Machine-learning estimates, not calculations

compound, theory, work of separation [J/m²]
Fm-3m Co2MnGa(100) on Pm-3m HfIr3(111), ML-estimated r²SCAN+rVV10, 5.35
CoGa(110)/HfGe2(021) interface, ML-estimated r²SCAN+rVV10, 2.42